Rough figures, taken from calculations and perturbed at random

We ran approximate HSE06 on P on N's site next to interstitial Be in wurtzite GaN [P63mc] (remark: the host may rearrange around P_N–Be_i(0)) and found that its transition level above valence band (+2/0) is 2.62 eV.
We ran approximate HSE06 on C on O's site next to Ta on Hf's site in monoclinic HfO2 [P21/c] and found that its transition level above valence band (+3/+2) is 2.14 eV.
We ran approximate HSE06 on oxygen at an interstitial site paired with germanium at the silicon position in 4H-SiC [P6₃mc, hexagonal] and found that its binding energy (positive if they attract) (Ge_Si(0) + O_i(0) → Ge_Si–O_i(0)) is 0.03 eV.